# A fitted model's guesses for known or invented materials (not simulated directly)

| Crystal | Symmetry | Method | Volume dependence of the magnetic moment, ∂ln m/∂ln V |
|---|---|---|---|
| Fe₄AlGe₃ | R3 | ML-DFT-r2SCAN | 1.3 |
| YNiRhSi₂ | I-4m2 | ML-DFT-r2SCAN | 3.3 |
| Ca₅Cu₂Ni₂Mo | Fm-3m | ML-DFT-r2SCAN | 1.8 |
| SrLi2Cu2PbO6 | P-1 | ML-r2SCAN+U | 0.2 |
| NiAl₃O₈ | P1 | ML-r2SCAN+U | 1.0 |
| Tl₂Ra₂Ca₃Cu₄O₁₂ | I4/mmm | ML-DFT-r2SCAN | 0.3 |
| MnCoRhZn | F-43m | ML-DFT-r2SCAN | 0.9 |
| BiRu₆Sb₄ | P-6m2 | ML-DFT-r2SCAN | 5.8 |
| Au₂CoGa₃ | Cmcm | ML-DFT-r2SCAN | 2.7 |
| FeRh₆Ag | P4/mmm | ML-DFT-r2SCAN | 0.8 |
| Fe5Ga4Si | P4/mmm | ML-DFT-r2SCAN | 1.3 |
| Al4In2TcIr4RuRh4 | P4/mmm | ML-DFT-r2SCAN | 3.9 |
| Nb₅Co₄Zn | P4/mmm | ML-DFT-r2SCAN | 1.3 |
| ZrCoSe2 | P4/nmm | ML-DFT-r2SCAN | 0.6 |
| NiFeCo | Imma | ML-DFT-r2SCAN | 0.5 |
| CaCoNiZn2 | I-4m2 | ML-DFT-r2SCAN | 0.9 |
| TlCu₃Ni₃BTe₆ | Immm | ML-DFT-r2SCAN | 4.4 |
| Ta4Cr3 | P6/mmm | ML-DFT-r2SCAN | 10.4 |
| RaReH₉ | P6₃/mmc | ML-DFT-r2SCAN | 0.2 |
| PdRu3 | Pm | ML-DFT-r2SCAN | 7.3 |
| Ca₁₉In₈CoNi | Imma | ML-DFT-r2SCAN | 0.9 |
| CuBeAlO₃ | P2₁ | ML-DFT-r2SCAN | 0.2 |
| MgFeRh4Ni2 | P4/mmm | ML-DFT-r2SCAN | 0.6 |
| Ca₆TaFe₂AsO₁₄ | I4mm | ML-r2SCAN+U | 0.1 |